Machine-learning estimates, not calculations

P63/mcm Hf5Si3(10-11) on Pnma Sb2Se3(101) by estimated r2SCAN+rVV10 (remark: this method failed a lab check: work of separation) -> work of separation 2.29 J/m²
hexagonal Nb2GaC(0001) deposited on trigonal BaMg2As2(10-11) by estimated r2SCAN+rVV10 (remark: this method failed a lab check: work of separation) -> work of separation 1.82 J/m²
R-3c AlF3(0001) on I4122 CdAs2(100) by estimated r2SCAN+rVV10 -> work of separation 0.79 J/m²
hexagonal BeO(10-10) deposited on orthorhombic Ba2ZnBi2(110) by estimated r2SCAN+rVV10 -> work of separation 0.55 J/m²
I-42m Cu2CdSiTe4(110) on F-43m TiPtGe(110) by estimated r2SCAN+rVV10 -> work of separation 1.75 J/m²
trigonal Li2ZrF6(10-10) deposited on orthorhombic Si2N2O(010) by estimated r2SCAN+rVV10 -> work of separation 1.4 J/m²
post-perovskite CaPtO3(010) deposited on cubic CdSe(110) by estimated r2SCAN+rVV10 -> work of separation 1.35 J/m²
P4/nmm ZrSiSe(001) on Fm-3m PbTe(100) by estimated r2SCAN+rVV10 (remark: this method failed a lab check: work of separation) -> work of separation 0.33 J/m²
monoclinic Ag2SiS3(001) deposited on monoclinic HgCdO2(100) by estimated r2SCAN+rVV10 -> work of separation 0.6 J/m²
hexagonal Tb(0001) deposited on orthorhombic Hf3AlN(001) by estimated r2SCAN+rVV10 -> work of separation 2.9 J/m²
Re(0001) on V-ended V3Si(001) (A15 structure) by estimated r2SCAN+rVV10 (remark: this method has passed no lab check, and failed one on pairs that react) -> work of separation 4.87 J/m²
cubic ScSe(100) deposited on hexagonal V2AlC(0001) by estimated r2SCAN+rVV10 -> work of separation 2.47 J/m²
R-3m RbSmO2(0001) on P-3m1 BaMg2Sb2(10-11) by estimated r2SCAN+rVV10 -> work of separation 0.23 J/m²
fluorite-type HgF2(111) deposited on cubic Ge(111) by estimated r2SCAN+rVV10 -> work of separation 1.86 J/m²
Pm-3m ScPd3(110) on Cmce CoGe2(110) by estimated r2SCAN+rVV10 -> work of separation 3.23 J/m²
rhombohedral Y2C(10-14) deposited on orthorhombic HfSi(110) by estimated r2SCAN+rVV10 -> work of separation 2.08 J/m²
Pbam Y4C5(110) on P-3m1 CaCd2As2(0001) by estimated r2SCAN+rVV10 (remark: this method failed a lab check: work of separation) -> work of separation 1.21 J/m²
hexagonal MoC(10-10) deposited on cubic BaO(100) by estimated r2SCAN+rVV10 (remark: this method failed a lab check: work of separation) -> work of separation 0.78 J/m²
tetragonal Nb3B2(111) deposited on trigonal La2O3(0001) by estimated r2SCAN+rVV10 (remark: this method failed a lab check: work of separation) -> work of separation 1.84 J/m²
I4/mmm Pt2Si(112) on R-3m RbDyO2(10-11) by estimated r2SCAN+rVV10 (remark: this method failed a lab check: work of separation) -> work of separation 1.16 J/m²
Fm-3m ZrC(100) on Pnma Pt2Ge3(201) by estimated r2SCAN+rVV10 -> work of separation 2.32 J/m²
orthorhombic CaAg(111) deposited on monoclinic MoO2(10-1) by estimated r2SCAN+rVV10 -> work of separation 1.91 J/m²
hexagonal Ru(10-11) deposited on hexagonal Zr(0001) by estimated r2SCAN+rVV10 -> work of separation 5.58 J/m²
R-3m NaRhO2(10-14) on Fm-3m ScN(100) by estimated r2SCAN+rVV10 -> work of separation 3.03 J/m²